| crystal | symmetry | case | functional | remark | result |
|---|---|---|---|---|---|
| amorphous Sn65Zn21Ta14 oxide | - | - | ML-r2SCAN+rVV10 | a learned potential made the glass | energy of formation ΔEf -1.9 eV per atom |
| BaSO₄(100)–Pd(001) interface | - | - | ML-r2SCAN+rVV10 with HSE06 band edges | - | electron barrier height 3.9 eV |
| CaAg₅Pd₂ | Immm, no. 71 | - | ML-r2SCAN | - | Drude plasma energy ħΩ_p 5.5 eV |
| Y6HfScInGa23 | Pmm2 | - | ML-r2SCAN | - | bulk modulus B 80 GPa |
| diamond(111) contacted by NiAs₂ | - | - | ML-r2SCAN with HSE06 band edges | this method failed a lab check | electron barrier height 4.1 eV |
| tellurium dioxide (TeO₂) | P2₁2₁2₁, no. 19 | Te-site Fe (Fe(Te)) | ML-HSE06 | further charges may be stable | E(0/-) - E_VBM 0.5 eV |
| Hf₄B₇Si₆ | Im3̄m, no. 229 | - | ML-r2SCAN | - | Drude plasma energy ħΩ_p 4.1 eV |
| interface of β-(AlₓGa₁₋ₓ)₂O₃ (x = 0.25) with β-Al₀.₂₅In₀.₂₅Ga₁.₅O₃, strained to β-Al₀.₂₅Ga₁.₇₅O₃ (2̄01) | - | - | an ML model of a dielectric-dependent hybrid+SOC | this method failed a lab check | CBO (second layer relative to the first layer) -0.3 eV |
| Pd₃VTe₄ (210) surface | P4̄3m, no. 215 | - | ML-r2SCAN | - | surface formation energy 0.4 J/m2 |
| Mg₃AsSb | R3̄, no. 148 | - | ML-HSE06+D3 | - | predicted energy gap 1.3 eV |
| SrAu₄Pd₈Si | P4mm, no. 99 | - | ML-r2SCAN | - | bulk modulus B 139 GPa |
| Y₂Ta₁₄Sb₂SO | I4/mmm, no. 139 | O vacancy hopping, path: the easiest | ML-r2SCAN on a learned potential's paths | - | diffusion barrier 3.0 eV |
| interface of InₓGa₁₋ₓAs (x = 0.625) with In₀.₁₈₇₅Al₀.₆₈₇₅Ga₀.₁₂₅As, strained to GaAs (001) | - | - | ML-HSE06+SOC | this method failed a lab check | CBO (second layer relative to the first layer) 0.7 eV |
| BaTcH₉ | Cmcm, no. 63 | - | ML-r2SCAN | - | effective mass of electrons 1.2 m₀ |
| amorphous zirconium yttrium oxide (Zr₀.₆₃Y₀.₃₇O₁.₈₁₅) | - | - | ML-r2SCAN+rVV10 | a learned potential made the glass | mass density (ρ) 5.4 g/cm^3 |
| Sn(100) [I4₁/amd]/ZrSiS(001) [P4/nmm] stack | - | - | ML-r2SCAN+rVV10 | this method failed a lab check | W_sep 0.5 J/m2 |
| Sc2Ni2Ga | C2/c | - | ML-r2SCAN | - | modulus of elasticity in shear 41 GPa |
| AgHg₂GaS₄ (112) surface | I4̄, no. 82 | - | ML-r2SCAN+rVV10 | - | surface formation energy 0.5 J/m2 |
| Cd₂GeSiAs₄ | I4̄, no. 82 | - | ML-r2SCAN | - | hole effective mass mp* 0.32 m₀ |
| amorphous S52Sn39Ga9 oxide | - | - | ML-r2SCAN+rVV10 | a learned potential made the glass | Young's modulus (Y) 60 GPa |
| InAlP₂(001) contacted by LaPt₂ | - | - | ML-r2SCAN with HSE06 band edges | this method failed a lab check | electron barrier height 0.9 eV |
| amorphous Ni74Al14Si12 oxide | - | - | ML-r2SCAN+rVV10 | a learned potential made the glass | mass density (ρ) 4.7 g/cm^3 |
| CsCeAgS₃ | Cmcm, no. 63 | - | ML-HSEsol | - | static dielectric constant ε0 14 |
| MgH₈PbBr₆N₂ | Pnma, no. 62 | - | ML-r2SCAN+rVV10 | - | effective mass of electrons 0.6 m₀ |